Approximate values: calculated results with some random noise added.

Based on approximate r2SCAN, the (+/2+) double donor level above the valence band for Ga on Mg's site next to a vacancy of O in MgO (Fm-3m) is estimated at about 1.82 eV.
For B on Ga's site next to C on N's site in wurtzite GaN (P63mc), the approximate HSE06 (−/0) acceptor level above the valence band is about 1.17 eV.
Question: For the Ta_Hf-Va_Zr associate in HfZrO4 (Pc, alloy in an ordered configuration) (remark: Ta_Hf–v_Zr(+1) can rearrange into a lower defect; the host may rearrange around Ta_Hf–v_Zr(+1); the host may rearrange around Ta_Hf–v_Zr(0); Ta_Hf–v_Zr can rearrange into a lower defect), what is the (0/+) donor level above the valence band in approximate PBE0? Answer: about 1.59 eV.
Estimated (−/0) acceptor level above the valence band for the S_Si-Zn_Si associate in diamond cubic Si (remark: at or just beyond a band edge in HSE06) (approximate r2SCAN): about 0.58 eV.
[approximate HSE06] The (0/+) donor level above the valence band for Li on Ga's site next to Zn on Ga's site in β-Ga2O3 (C2/m) (remark: the host may rearrange around Li_Ga–Zn_Ga(+1)) is 1.18 eV.
Here the (0/+) donor level above the valence band for Ca on Ga's site next to Si on Ga's site in β-Ga2O3 (C2/m) is given by approximate HSE06 as 0.5 eV.
Turning to the Ge_Y-Va_Y associate in bixbyite Y2O3 (remark: Ge_Y–v_Y(-4) may not be converged), the approximate PBE0 (4−/2−) transition level above the valence band amounts to 4.57 eV.
Using approximate HSE06, we find that the (0/+) donor level above the valence band for the Ga_Si-Va_C associate in 4H-SiC is 2.2 eV.
At the approximate HSE06 level, the (0/+) donor level above the valence band for the C_Si-Va_Si associate in 4H-SiC (remark: C_Si–v_Si(+1) can rearrange into a lower defect; C_Si–v_Si can rearrange into a lower defect) is about 0.3 eV.
The (2−/−) double acceptor level above the valence band that approximate HSE06 assigns to the Ca_Hf-Sr_Hf associate in m-HfO2 (remark: the host may rearrange around Ca_Hf–Sr_Hf(-1); the host may rearrange around Ca_Hf–Sr_Hf(-2)) is 0.85 eV.
Density functional theory with approximate r2SCAN puts the (0/+) donor level above the valence band for the C_N-Hf_Al associate in wurtzite AlN (P6_3mc) at about 0.34 eV.
For reference, the approximate PBE0 (4−/2−) transition level above the valence band for the C_Si-Mg_Si associate in β-Si3N4 (remark: some electrons of C_Si–Mg_Si(-4) may be the host's own; C_Si–Mg_Si(-4) may not be converged) is 5.10 eV.
The approximate HSE06 value of the (0/2+) transition level above the valence band for the N_C-P_Si associate in 3C-SiC (F-43m) is about 1.72 eV.
We consider Sn on Si's site next to interstitial Na in alpha-quartz SiO2 (P3221), for which the approximate HSE06 (0/+) donor level above the valence band is about 4.69 eV.
Approximate r2SCAN | the Fe_Ga-N_i associate in hexagonal GaN | (−/0) acceptor level above the valence band | about 2.24 eV
With the approximate r2SCAN functional, the (3−/−) transition level above the valence band for Ca on Hf's site next to La on Hf's site in monoclinic HfO2 (P21/c) (remark: the host may rearrange around Ca_Hf–La_Hf(-1)) works out to about 1.29 eV.
Approximate HSE06 (3−/−) transition level above the valence band for the Va_Zr-H_i associate in HfZrO4 (Pc, alloy in an ordered configuration): 1.70 eV.
Density functional theory with approximate PBE0 puts the (−/0) acceptor level above the valence band for the Ta_Zr-Va_O associate in monoclinic ZrO2 at about 5.5 eV.
